## BGeON [Pmc2₁]
ML-r²SCAN+rVV10 results
estimated energy band gap: 1.74 eV

## Ba₃V₂O₈(0001) (R3̄m)/SiC(110) (F4̄3m)
ML-r²SCAN+rVV10 with HSE06 band edges results
hole barrier from Ba₃V₂O₈ into SiC: -1.75 eV

## MoBi₂O₆ [P2₁]
ML-r2SCAN meta-GGA results
electron band mass: 2.20 m_0

## terbium trialuminide (101̄0) [P6₃/mmc]
ML-DFT (PBEsol) results
work function: 3.30 eV